ML estimates for known or invented materials (not calculations)

[ML-r2SCAN meta-GGA] CaGeS3 (space group Pnma), at 300 K: isotopically pure κ_ph = 2.17 W m⁻¹ K⁻¹
[ML-DD-RSH-CAM with spin-orbit coupling] Be₂₇PoS₂₆ (space group F4̄3m): predicted band gap = 3.66 eV
[an ML model of a dielectric-dependent hybrid + SOC] β-In0.25Ga1.75O3/β-Al1.5Ga0.5O3 on β-In0.25Ga1.75O3(010) (remark: this method failed a lab check): VBO (β-In₀.₂₅Ga₁.₇₅O₃ relative to β-Al₁.₅Ga₀.₅O₃) = 0.09 eV
[ML-r2SCAN meta-GGA] Ca₅(BO₃)₃F (space group I4/m): heat of formation = -3.22 eV atom⁻¹